{"formula": "Cr2CaO6", "sg": "C2/m, no. 12", "xc": "ML-r2SCAN+U", "electron band mass [m_0]": 8}
{"formula": "Si11H9F3N4O2", "sg": "P-1, no. 2", "xc": "ML-r2SCAN+rVV10", "electron band mass [m_0]": 2.3}
{"formula": "Ti4HfMnO12", "sg": "Cmmm, no. 65", "xc": "ML-r2SCAN+U", "electron band mass [m_0]": 2.0}
{"formula": "CH4OP2", "sg": "P-1, no. 2", "xc": "ML-r2SCAN+rVV10", "electron band mass [m_0]": 1.3}
{"formula": "V9KCs2C6O36", "sg": "P63, no. 173", "xc": "ML-r²SCAN", "electron band mass [m_0]": 10}
{"formula": "K3AsSe4", "sg": "R3c, no. 161", "xc": "ML-r2SCAN, without spin-orbit coupling, over all directions", "electron band mass [m_0]": 0.7}
{"formula": "LiCrVP2S8F2", "sg": "P1, no. 1", "xc": "ML-r2SCAN+U", "electron band mass [m_0]": 7}
{"formula": "InMnMgO4", "sg": "P4122, no. 91", "xc": "ML-r2SCAN+U", "electron band mass [m_0]": 3}
{"formula": "K3Nb3Si7N6O13", "sg": "P21", "xc": "ML-r²SCAN", "electron band mass [m_0]": 7}
{"formula": "Sc2Ba3SeO9", "sg": "P63mc, no. 186", "xc": "ML-r²SCAN", "electron band mass [m_0]": 1.0}
{"formula": "Se12H13Cl5O2", "sg": "P-1, no. 2", "xc": "ML-r2SCAN+rVV10", "electron band mass [m_0]": 2.2}
{"formula": "BaSiN2", "sg": "I-42d, no. 122", "xc": "ML-r2SCAN+rVV10", "electron band mass [m_0]": 1.0}
{"formula": "ZrCl3", "sg": "C2/m", "xc": "ML-r2SCAN+rVV10", "electron band mass [m_0]": 4}
{"formula": "ZnOCl", "sg": "P21/m, no. 11", "xc": "ML-r2SCAN+U+rVV10", "electron band mass [m_0]": 1.2}
{"formula": "Ag5SbS4", "sg": "Cmc21", "xc": "ML-r²SCAN", "electron band mass [m_0]": 0.27}
{"formula": "OsScPb2O6", "sg": "P21, no. 4", "xc": "ML-r²SCAN", "electron band mass [m_0]": 2.0}
{"formula": "W3MnO12", "sg": "P-1, no. 2", "xc": "ML-r2SCAN+U", "electron band mass [m_0]": 2.2}
{"formula": "CuLu3O7", "sg": "P21/m, no. 11", "xc": "ML-r²SCAN", "electron band mass [m_0]": 1.8}
{"formula": "NiCuLiF6", "sg": "P42nm, no. 102", "xc": "ML-r2SCAN+U", "electron band mass [m_0]": 9}
{"formula": "Nb2YRb3O8", "sg": "P-3m1, no. 164", "xc": "ML-r²SCAN", "electron band mass [m_0]": 0.9}
{"formula": "Nd6BrClO8", "sg": "R-3, no. 148", "xc": "ML-r²SCAN", "electron band mass [m_0]": 0.7}
{"formula": "Si5H6F6O2", "sg": "P1, no. 1", "xc": "ML-r2SCAN+rVV10", "electron band mass [m_0]": 1.7}
{"formula": "Sr4YZnRe2O12", "sg": "P21/c", "xc": "ML-r²SCAN", "electron band mass [m_0]": 2.5}
{"formula": "monocalcium aluminate (CaAl2O4)", "sg": "Fd-3m, no. 227", "xc": "ML-r²SCAN", "electron band mass [m_0]": 0.4}
{"formula": "Al2Sc5LuLa8O24", "sg": "P1, no. 1", "xc": "ML-r²SCAN", "electron band mass [m_0]": 3}
{"formula": "Ca2ZrCu4SnS8", "sg": "Cc", "xc": "ML-r2SCAN+rVV10", "electron band mass [m_0]": 0.7}
{"formula": "AgCsB2Cl8", "sg": "P-3, no. 147", "xc": "ML-r2SCAN+rVV10", "electron band mass [m_0]": 0.7}
{"formula": "CuAgNa2F8", "sg": "P-1, no. 2", "xc": "ML-r²SCAN", "electron band mass [m_0]": 8}
{"formula": "V4KO10F", "sg": "Cmc21, no. 36", "xc": "ML-r²SCAN", "electron band mass [m_0]": 2.4}
{"formula": "SnCd2Cs4Ge", "sg": "P-42m, no. 111", "xc": "ML-r²SCAN", "electron band mass [m_0]": 0.6}
{"formula": "Bi3Pa3ThHf2O18", "sg": "P63mc, no. 186", "xc": "ML-r²SCAN", "electron band mass [m_0]": 19}
{"formula": "C23H27F3O3S", "sg": "P1, no. 1", "xc": "ML-r2SCAN+rVV10", "electron band mass [m_0]": 10}